Task: estimate the ML-r²SCAN+rVV10 result for Sc$_{6}$Bi$_{13}$Te$_{6}$Pt$_{3}$S$_{7}$ (I$\bar{4}$2m).
Answer: C$_{11}$ 92 GPa

Q: What does ML-DFT-r2SCAN give for Ni21Ge42Sb6Pd3Au8 (R-3m)?
A: The C$_{11}$ is 182 GPa.

Task: estimate the ML-DFT-r2SCAN result for intermetallic BaGaSn (P6$_{3}$/mmc).
Answer: C$_{11}$ 88 GPa

Task: estimate the ML-DFT-r2SCAN result for barium fluoride (Ba$_{4}$F$_{5}$) (P6$_{3}$/mmc).
Answer: C$_{11}$ 68 GPa

Q: What does ML-DFT-r2SCAN give for CoCrAs2 (R3m)?
A: The C$_{11}$ is 167 GPa.

Q: What does ML-DFT-r2SCAN give for intermetallic BiY$_{3}$Ga$_{2}$ (Pmc2$_{1}$)?
A: The C$_{11}$ is 113 GPa.

Task: estimate the ML-DFT-r2SCAN result for AuTiNb2 (P4/mmm).
Answer: C$_{11}$ 222 GPa

Task: estimate the ML-DFT-r2SCAN result for intermetallic TaNi$_{5}$Zn$_{4}$ (P4/mmm).
Answer: C$_{11}$ 265 GPa

Task: estimate the ML-DFT-r2SCAN result for CrCoSnGeN4 (P4mm).
Answer: C$_{11}$ 323 GPa

Task: estimate the ML-DFT-r2SCAN result for Ga2FeIrSr (P4/nmm, #129).
Answer: C$_{11}$ 138 GPa

Task: estimate the ML-DFT-r2SCAN result for Ba8Cr2P2Pt2Rh (P-3m1).
Answer: C$_{11}$ 53 GPa

Q: What does ML-DFT-r2SCAN give for niobium rhenium osmium oxide (Nb$_{2}$ReOsO$_{8}$) (P2$_{1}$/c)?
A: The C$_{11}$ is 358 GPa.

Task: estimate the ML-DFT-r2SCAN result for intermetallic LaCu$_{3}$Al (Cmme).
Answer: C$_{11}$ 126 GPa

Q: What does ML-DFT-r2SCAN give for intermetallic V$_{5}$Pt (Cmmm)?
A: The C$_{11}$ is 318 GPa.

Q: What does ML-DFT-r2SCAN give for O8Al (I4/mmm)?
A: The C$_{11}$ is 80 GPa.

Q: What does ML-DFT-r2SCAN give for copper fluoride (Cu$_{2}$F) (P$\bar{3}$m1)?
A: The C$_{11}$ is 167 GPa.

Q: What does ML-DFT-r2SCAN give for yttrium zirconium titanium nitride (Y$_{3}$Zr$_{3}$Ti$_{3}$N$_{5}$) (I4/m)?
A: The C$_{11}$ is 259 GPa.

Q: What does ML-DFT-r2SCAN give for CuSbMoAsS3 (P3m1)?
A: The C$_{11}$ is 141 GPa.

Task: estimate the ML-r²SCAN+rVV10 result for C34H32P4O8Cd2 (P-1).
Answer: C$_{11}$ 25 GPa

Task: estimate the ML-DFT-r2SCAN result for Sc$_{8}$SiAs$_{3}$Te$_{4}$ (R$\bar{3}$m).
Answer: C$_{11}$ 144 GPa

Task: estimate the ML-DFT-r2SCAN result for intermetallic LaYb$_{4}$Ag$_{5}$ (P4/mmm).
Answer: C$_{11}$ 73 GPa

Task: estimate the ML-DFT-r2SCAN result for intermetallic FeAg$_{7}$ (Fm$\bar{3}$m).
Answer: C$_{11}$ 124 GPa

Q: What does ML-DFT-r2SCAN give for La2Ni2Sr3 (C2/m)?
A: The C$_{11}$ is 36 GPa.

Task: estimate the ML-DFT-r2SCAN result for nickel platinum sulfide (Ni$_{5}$PtS$_{8}$) (F$\bar{4}$3m).
Answer: C$_{11}$ 164 GPa

Q: What does ML-DFT-r2SCAN give for V6AuZn (Pm-3)?
A: The C$_{11}$ is 291 GPa.

Task: estimate the ML-DFT-r2SCAN result for Be3AgCu5Os (P4mm, #99).
Answer: C$_{11}$ 279 GPa

Q: What does ML-r²SCAN+rVV10 give for iridium vanadium selenide (IrVSe$_{4}$) (Cm)?
A: The C$_{11}$ is 60 GPa.

Task: estimate the ML-DFT-r2SCAN result for scandium zirconium oxide (Sc$_{2}$Zr$_{2}$O$_{7}$) (C2/m).
Answer: C$_{11}$ 204 GPa

Q: What does ML-r²SCAN+U and HSE06 give for CaMg$_{2}$V$_{2}$ZnF$_{12}$ (P2$_{1}$)?
A: The C$_{11}$ is 137 GPa.

Task: estimate the ML-r²SCAN+rVV10 result for C$_{4}$H$_{13}$Cl$_{3}$FeO$_{6}$V$_{2}$ (P$\bar{1}$).
Answer: C$_{11}$ 31 GPa

Q: What does ML-r²SCAN+rVV10 and r²SCAN give for Cs$_{2}$SiSnTe$_{8}$AsIr (I$\bar{4}$)?
A: The C$_{11}$ is 38 GPa.

Task: estimate the ML-DFT-r2SCAN result for strontium yttrium palladium phosphide (SrYPd$_{2}$P$_{2}$) (P$\bar{3}$m1).
Answer: C$_{11}$ 193 GPa